Estimates, from a fitted model

For each compound: ML-estimated lattice constant a [Å]; ML-estimated formation enthalpy [eV/at.]; ML-estimated volume per atom V₀ [Å³]; ML-estimated coefficient of linear thermal expansion [10⁻⁶ K⁻¹]
Sr₀.₅Ca₀.₅Fe₂Sn₀.₀₁₅As₂ (I4/mmm) | 3.93 -0.60 18.26 16.7
AlErAg (P-62m) | 7.4 -0.44 20.7 14.0
Nd₀.₈₅Y₀.₁₅ScSi (neodymium yttrium scandium silicide) (I4/mmm) | 4.32 -0.75 23.7 10.8
Y₄IrIn intermetallic (F4̄3m) | 12.4 -0.62 26.4 11.9
Co21SnIr20 (Pm-3m) | 3.39 -0.01 12.84 10.0
Er3.34CoMg1.66 (F-43m) | 14.3 -0.19 24.9 14.1
Nb₀.₀₅Tb₀.₉₅B₂ (niobium terbium boride) (P6/mmm) | 3.39 -0.74 12.15 8.0
NdFe2Si2 (I4/mmm) | 3.98 -0.58 16.00 11.3
CdN₄Se₄ZnZr₄ (I4̄) | 8.5 -1.40 17.88 8.2
Cu0.1Zn0.9In2O4 (Fd-3m) | 9.3 -1.86 12.50 7.5
MgTi₂CdO₆ (magnesium titanium cadmium oxide) (R3̄) | 5.12 -2.90 11.04 8.8
CsSrCClO₃ (P6̄m2) | 5.57 -2.41 19.89 21.2
Sr₀.₈₅Ba₀.₁₅IrO₆H₆ (P4₂/n) | 8.9 -1.35 9.67 17.1
AlIn2As3 (F-43m) | 5.85 -0.39 25.9 5.3
MgSc₂Cu₂ intermetallic (P4/mbm) | 7.1 -0.24 18.57 15.5
Mn₀.₉₆Al₀.₀₀₄₂V₀.₂₀₅₈Cr₁.₈₃ intermetallic (Fd3̄m) | 7.4 -0.05 12.22 11.8